Neural-network predictions for possibly hypothetical materials (not simulated directly).

[ML-r²SCAN+rVV10] FrGaSiO4 (I-4m2): bulk modulus = 70 GPa
[ML-r²SCAN+rVV10] a-Ge6B40N19H35 (ρ = 1.718 g/cm³) (remark: a learned potential made the glass): Young's modulus = 84 GPa
[ML-r²SCAN+rVV10 with HSE06 band edges] single-layer SnS2/Ti2CCl2 interface (remark: this method failed a lab check): electron barrier = 0.25 eV
[ML-r²SCAN+rVV10] Sr2In (Pnma, #62): bulk modulus = 22.9 GPa
[ML-r²SCAN+rVV10] Pb2SnI6 (Pca21): electron effective mass = 0.55 m_e
[ML-r²SCAN] V6ZnCr4Ga4Ir5 (P-3m1, #164): bulk modulus = 194 GPa
[ML-r²SCAN+rVV10] P63/mmc Be(0001) on P63/mmc Pr(0001) (remark: this method failed a lab check): work of separation = 2.81 J/m²
[ML-r²SCAN] AgCdSCl (Cm), (11-1) surface, from the bulk band edges: ionization potential = 6.11 eV
[ML-HSE] Tl2SeI6 (P3, #143): predicted band gap = 2.06 eV
[ML-r²SCAN+U+rVV10] VCrCl6 (C2, #5): hole mass = 6.3 m_e
[ML-HSE] AgGaP2S6 (P21, #4): predicted band gap = 2.60 eV
[ML-r²SCAN] I in Cu at 500 K: free energy of segregation to grain boundaries = -1.30 eV
[an ML model of a dielectric-dependent hybrid+SOC] β-AlGaO3/β-(AlxGa1−x)2O3 (x = 0.75) heterojunction on β-AlIn0.25Ga0.75O3(−201) (remark: this method failed a lab check): electron barrier from the first layer into the second = 0.38 eV
[ML-r²SCAN] MoNi4/InGaAs2(110) metal-semiconductor junction: interface energy = 0.78 J/m²
[ML-r²SCAN with HSE06 band edges] PtCoO2/diamond(001) metal-semiconductor junction (remark: this method failed a lab check): electron barrier = 3.66 eV
[ML-r²SCAN+rVV10] Pd(111) on a Fe2P-structured Pd2Si(0001) substrate (remark: this method failed a lab check): work of separation = 3.45 J/m²
[ML-r²SCAN] Sn dissolved in Ta at 700 K: free energy of segregation to grain boundaries = -0.44 eV
[ML-r²SCAN] Nb4C2BiS(10-10) surface (P63/m, #176): work function = 3.92 eV
[ML-r²SCAN+U] Mn3W(AsO4)6 (R3, #146): electron effective mass = 6.1 m_e
[ML-r²SCAN] Sr6Hf5AlZn5Fe (I4/mmm, #139): plasma frequency = 2.22 eV
[ML-r²SCAN+rVV10] FeNi3(110) on an OsP2(101) substrate (remark: this method failed a lab check): work of separation = 3.86 J/m²
[ML-r²SCAN, quasi-harmonic to first order] RhCu8 (I4/mmm, #139): mean linear thermal expansion at 300 K by r2SCAN = 13.8 10⁻⁶/K
[ML-r²SCAN+rVV10] monolayer WSe2 on NiSi2(111): unrelaxed work of separation = 0.36 J/m²
[ML-r²SCAN] HfSi/diamond(001) metal-semiconductor junction: interface energy = 3.61 J/m²
[ML-r²SCAN with HSE06 band edges] CaMg(GeO3)2 (R-3, #148), oxygen-site vacancy (remark: further charges may be stable): transition level above valence band (+1/0) = 3.11 eV
[ML-r²SCAN] amorphous Sb79Ta21 oxide (remark: a learned potential made the glass): formation energy = -1.97 eV/atom
[an ML model of the study of adsorption in HSE06+D4 (starting from r²SCAN's structures)] Ti3W2MoC6(10-11) surface (R-3m, #166): adsorption energy of S by HSE06+D4 = -2.66 eV
[ML-r²SCAN] Y3TaB7 (Cmcm, #63): formation energy = -0.66 eV/atom
[ML-HSE] amorphous 53.2Ta2O5-27Al2O3-10.8SiO2-9SrO (mol%) (remark: a learned potential made the glass): predicted gap with tail states = 4.83 eV
[ML-r²SCAN] Pa3As2P4Au3O24 (C2/m, #12): shear modulus = 27.5 GPa
[ML-r²SCAN] ordered Ta0.5Nb0.5AsO5 (P-1, #2): predicted band gap = 3.24 eV
[ML-r²SCAN] Li2ZnSb(SH)S3 (P-1, #2): static dielectric constant = 8.2